Cu2SnGe2Pd4S15 (space group P-6m2, No. 187), temperature: 300 | ML-DFT (r2SCAN) | direction-averaged phonon thermal conductivity of the isotopically pure crystal at 300 K from the Boltzmann transport equation with r2SCAN: 8.4 W m-1 K-1